melt-quenched amorphous Al0.43Si0.36Ta0.13Sc0.08OxNy (N/(N+O) = 0.2); an ML model of a learned potential; density 3.65 g/cm³
melt-quenched amorphous As24Se13Te63; an ML model of a learned potential; density 5.38 g/cm³
amorphous Ir87Ta13 oxynitride with 22% N; an ML model of a learned potential; density 5.56 g/cm³
melt-quenched amorphous Ge0.93Y0.07OxNy (N/(N+O) = 0.06); an ML model of a learned potential; density 3.48 g/cm³